Machine-learning estimates, not calculations

estimated r2SCAN+rVV10 run on LaPd3(110) on Al(100) finished: work of separation = 3.73 J m⁻²
estimated r2SCAN+rVV10 run on YSe(100) on LiC(011) (remark: this method failed a lab check: work of separation) finished: work of separation = 0.72 J m⁻²
estimated r2SCAN+rVV10 run on PbI2(0001) on TlSbTe2(0001) finished: work of separation = 0.21 J m⁻²
estimated r2SCAN+rVV10 run on F-43m YNiBi(110) on P42/nmc HfO2(101) finished: work of separation = 1.42 J m⁻²
estimated r2SCAN+rVV10 run on Be(0001) on LaScO3(100) (orthorhombic perovskite structure) (remark: this method failed a lab check: a work of adhesion's change between two substrates) finished: work of separation = 1.36 J m⁻²
estimated r2SCAN+rVV10 run on YbHg(110) on Nb3Pt(110) finished: work of separation = 3.04 J m⁻²
estimated r2SCAN+rVV10 run on CuGaS2(110) on Cu3VS4(110) finished: work of separation = 0.84 J m⁻²
estimated r2SCAN+rVV10 run on BaSnO3(100) on HgCdTe2(001) [zincblende (100)] finished: work of separation = 0.49 J m⁻²
estimated r2SCAN+rVV10 run on Ir(001) in contact with O-terminated PtCoO2(0001) (remark: this method has passed no lab check, and failed one on pairs that react) finished: work of separation = 2.85 J m⁻²
estimated r2SCAN+rVV10 run on Hf3Ge2(110) on AlSb(110) (remark: this method failed a lab check: work of separation) finished: work of separation = 2.1 J m⁻²
estimated r2SCAN+rVV10 run on TiN(100) on HgCdTe2(100) [zincblende (110)] (remark: this method failed a lab check: work of separation) finished: work of separation = 0.57 J m⁻²
estimated r2SCAN+rVV10 run on TcP3(100) on MgO(100) finished: work of separation = 0.56 J m⁻²
estimated r2SCAN+rVV10 run on RbLaSe2(10-14) on hexagonal MoTe2(0001) finished: work of separation = 0.33 J m⁻²
estimated r2SCAN+rVV10 run on C2/m Al2O3(100) on P63/mmc CuScO2(11-20) finished: work of separation = 1.09 J m⁻²
estimated r2SCAN+rVV10 run on Fm-3m NiSi2(110) on P-3m1 Ta2C(0001) finished: work of separation = 4.34 J m⁻²
estimated r2SCAN+rVV10 run on HfC(100) on PtO2(110) (remark: this method failed a lab check: work of separation) finished: work of separation = 2.74 J m⁻²
estimated r2SCAN+rVV10 run on TiRe(110) on CaO(100) (remark: this method failed a lab check: work of separation) finished: work of separation = 1.25 J m⁻²
estimated r2SCAN+rVV10 run on hexagonal CdS(11-20) on La2O2S(0001) finished: work of separation = 0.48 J m⁻²
estimated r2SCAN+rVV10 run on ScB2(10-11) on PtSi(100) finished: work of separation = 3.14 J m⁻²
estimated r2SCAN+rVV10 run on Pt2Si3(0001) on Li2Te(111) (remark: this method failed a lab check: work of separation) finished: work of separation = 0.87 J m⁻²
estimated r2SCAN+rVV10 run on I41/amd CaCrO4(100) on R-3 CaSnO3(01-12) finished: work of separation = 0.56 J m⁻²
estimated r2SCAN+rVV10 run on MnGa(001) on Ca4Al6O13(100) (remark: this method failed a lab check: work of separation) finished: work of separation = 1.17 J m⁻²
estimated r2SCAN+rVV10 run on Pa-3 RuTe2(100) on Cmce KO(010) finished: work of separation = 0.44 J m⁻²
estimated r2SCAN+rVV10 run on YCu5(10-10) on VRh3(110) finished: work of separation = 3.94 J m⁻²
estimated r2SCAN+rVV10 run on ScNi2(100) on Ti3Se4(11-20) finished: work of separation = 1.98 J m⁻²
estimated r2SCAN+rVV10 run on tetragonal GeO2(100) on PrOCl(001) finished: work of separation = 0.32 J m⁻²
estimated r2SCAN+rVV10 run on YRh2(111) on Lu(0001) finished: work of separation = 3.41 J m⁻²
estimated r2SCAN+rVV10 run on Zr3Al3C5(0001) on ZnSe(110) (remark: this method failed a lab check: work of separation) finished: work of separation = 1.27 J m⁻²
estimated r2SCAN+rVV10 run on TaN(11-20) (P-6m2) on GaPO4(10-10) (remark: this method failed a lab check: work of separation) finished: work of separation = 1.8 J m⁻²
estimated r2SCAN+rVV10 run on Fm-3m CdF2(111) on R-3m NaTmS2(0001) finished: work of separation = 0.76 J m⁻²
estimated r2SCAN+rVV10 run on Cmcm ScSi(010) on Cmcm SrSn(111) finished: work of separation = 1.26 J m⁻²
estimated r2SCAN+rVV10 run on Nb2GaC(0001) on Ba3SnO(100) finished: work of separation = 2.11 J m⁻²